HfTi2Al2Co4SiGe2 (I4/m)
functional: ML-DFT (r2SCAN)
unscreened Drude plasma energy: 2.0 eV

Cu3Rh3S8 (#166)
functional: ML-DFT (r2SCAN)
unscreened Drude plasma energy: 1.9 eV

WGe6Cu5 (#148)
functional: ML-DFT (r2SCAN)
unscreened Drude plasma energy: 3.8 eV

Mg10InGe3Ru2 (#225)
functional: ML-DFT (r2SCAN)
unscreened Drude plasma energy: 2.8 eV

Ti5CoNiRu (#63)
functional: ML-DFT (r2SCAN)
unscreened Drude plasma energy: 2.9 eV

CaYTiGaSiSn (#216)
functional: ML-DFT (r2SCAN)
unscreened Drude plasma energy: 1.9 eV

Nb5Si4 (P41212)
functional: ML-DFT (r2SCAN)
unscreened Drude plasma energy: 2.7 eV

LaSc4As5 (#87)
functional: ML-DFT (r2SCAN)
unscreened Drude plasma energy: 2.1 eV

Hf3Pd2Ge7 (#65)
functional: ML-DFT (r2SCAN)
unscreened Drude plasma energy: 3.5 eV

ordered BaAg2Sn0.5Ge1.5 (#115)
functional: ML-DFT (r2SCAN)
unscreened Drude plasma energy: 4.7 eV

Ta12Sn3As (Pmmm)
functional: ML-DFT (r2SCAN)
unscreened Drude plasma energy: 3.2 eV

Ni3PtAs2 (#36)
functional: ML-DFT (r2SCAN)
unscreened Drude plasma energy: 3.0 eV